Machine-learning estimates, not calculations

compound  method  remark  result
cubic KZnF3(110) grown on trigonal CaI2(0001)  estimated r2SCAN+rVV10  -  separation work 0.22 J/m^2
P42/nmc HgI2(001) on C2/m HgCdO2(010)  estimated r2SCAN+rVV10  -  separation work 0.34 J/m^2
P4/mmm Ba2Nb5O9(001) on Pm-3m CoAl(111)  estimated r2SCAN+rVV10  -  separation work 2.23 J/m^2
cubic SrPd2(111) grown on rhombohedral Cs2O(0001)  estimated r2SCAN+rVV10  this method failed a lab check: work of separation  separation work 0.34 J/m^2
R-3m PdCoO2(01-12) on Fd-3m LuIr2(111)  estimated r2SCAN+rVV10  -  separation work 3.19 J/m^2
hexagonal AlB2(10-12) grown on monoclinic Ga2O3(100)  estimated r2SCAN+rVV10  this method failed a lab check: work of separation  separation work 1.14 J/m^2
cubic LiZn(111) grown on cubic PbSe(111)  estimated r2SCAN+rVV10  this method failed a lab check: work of separation  separation work 1.25 J/m^2
cubic AgBr(100) grown on trigonal MgAl2C2(10-11)  estimated r2SCAN+rVV10  -  separation work 0.93 J/m^2
cubic YZn(110) grown on cubic NiAl(110)  estimated r2SCAN+rVV10  -  separation work 2.77 J/m^2
cubic TiC(100) grown on orthorhombic TaNi3(010)  estimated r2SCAN+rVV10  -  separation work 4.59 J/m^2
antifluorite Rh2P(111) grown on cubic ZnS(111)A  estimated r2SCAN+rVV10  this method failed a lab check: work of separation  separation work 1.46 J/m^2
Pnma ThSe2(101) on R-3m Th3N4(0001)  estimated r2SCAN+rVV10  -  separation work 0.76 J/m^2
Ga(010) on WO3(001) (monoclinic tungsten trioxide structure)  estimated r2SCAN+rVV10  this method failed a lab check: a work of adhesion's change between two substrates  ideal work of separation (W_sep) 0.87 J/m^2
Be(0001) on Ni2B(112) (CuAl2 structure)  estimated r2SCAN+rVV10  this method has passed no lab check, and failed one on pairs that react  ideal work of separation (W_sep) 3.92 J/m^2
hexagonal Ti2AlC(0001) grown on trigonal ZrTe2(0001)  estimated r2SCAN+rVV10  -  separation work 2.13 J/m^2
Ce(111)/NaF(001) (rock salt type)  estimated r2SCAN+rVV10  this method failed a lab check: a work of adhesion's change between two substrates  ideal work of separation (W_sep) 0.48 J/m^2
WC-type MoP(10-10) grown on cubic ScPtSb(110)  estimated r2SCAN+rVV10  this method failed a lab check: work of separation  separation work 1.93 J/m^2
Fd-3m LaNi2(100) on P63/mmc Ti(10-11)  estimated r2SCAN+rVV10  -  separation work 3.5 J/m^2
P-421m AgYTe2(001) on P213 RuGe(100)  estimated r2SCAN+rVV10  -  separation work 1.31 J/m^2
tetragonal Sn(101) grown on cubic Co2MnSi(111)  estimated r2SCAN+rVV10  -  separation work 3.25 J/m^2
orthorhombic Rh2O3(010) grown on γ-Sr2GeSe4(010)  estimated r2SCAN+rVV10  -  separation work 1.12 J/m^2
Pmn21 Cu2HgSiSe4(010) on Pmn21 Cu2MgSiSe4(010)  estimated r2SCAN+rVV10  -  separation work 0.66 J/m^2
tetragonal TiAl3(101) grown on hexagonal Cd(0001)  estimated r2SCAN+rVV10  -  separation work 1.92 J/m^2
TaN(11-20) [P-6m2] grown on trigonal Ta2C(01-11)  estimated r2SCAN+rVV10  -  separation work 3.66 J/m^2
cubic CsBr(110) grown on cubic SrTe(100)  estimated r2SCAN+rVV10  -  separation work 0.27 J/m^2
orthorhombic YGe3(021) grown on fcc Co(100)  estimated r2SCAN+rVV10  -  separation work 3.15 J/m^2
Cmc21 Sr2Nb2O7(010) on F-43m VFeSb(110)  estimated r2SCAN+rVV10  -  separation work 1.22 J/m^2
hexagonal Ta5N6(10-10) grown on orthorhombic Pd7Se4(100)  estimated r2SCAN+rVV10  -  separation work 3.13 J/m^2
Ag(001)/WSi-terminated W5Si3(110) (W5Si3 type)  estimated r2SCAN+rVV10  this method has passed no lab check, and failed one on pairs that react  ideal work of separation (W_sep) 2.77 J/m^2
anti-Ruddlesden–Popper Ca4Bi2O(001) grown on cubic AlSb(110)  estimated r2SCAN+rVV10  -  separation work 0.44 J/m^2
Zr(0001)/PdSi(011) (MnP type)  estimated r2SCAN+rVV10  this method has passed no lab check, and failed one on pairs that react  ideal work of separation (W_sep) 3.76 J/m^2
Fm-3m PbTe(100) on P-3m1 Pr2O3(0001)  estimated r2SCAN+rVV10  -  separation work 0.6 J/m^2